These calculated values have been blurred a little, so none is exact

With approximate HSE06, we obtain for Cl on O's site next to N on O's site in α-Al2O3 (space group R-3c) (remark: Cl_O–N_O(+4) may not be converged; the host may rearrange around Cl_O–N_O(+4)) an E(4+/2+) - E$_{VBM}$ of 0.88 eV.
With approximate HSE06, we obtain for In on Hf's site next to Sc on Hf's site in monoclinic HfO2 (space group P21/c) (remark: the host may rearrange around In_Hf–Sc_Hf(+1)) an E(1+/0) - E$_{VBM}$ of 0.36 eV.